Learned estimates of DFT results for possibly hypothetical materials.

According to ML-r2SCAN+rVV10, a trigonal HfSe2(0001)/trigonal Ba5Nb4O15(0001) stack (remark: this method failed a lab check) has a work of separation of 0.32 J/m².
At the ML-r2SCAN+rVV10 level, a cubic InSb(110)/tetragonal CrO2(101) stack (remark: this method failed a lab check) shows a work of separation of 1.07 J/m².